ML-DFT-r2SCAN gives lanthanum in titanium at 550 K a grain-boundary segregation free energy ΔG_seg of -0.44 eV.

ML-DFT-r2SCAN gives the a-SiO2/a-HfO2 interface with Li–Tm oxide interlayer (cation ratio 50:50) (remark: a learned potential made the glass; this method failed a lab check; the HfO2 is largely crystalline) a Vth shift of -0.640 V.

ML-r2SCAN+rVV10 with HSE06 band edges gives the Pb (100)/ML Bi2Se3 contact (remark: this method failed a lab check) an electron barrier height of -0.82 eV.

ML-DFT-r2SCAN predicts that a Cr3Zr/SiO2 stack (remark: a learned potential made the glass) has an unrelaxed work of separation of 2.32 J m-2.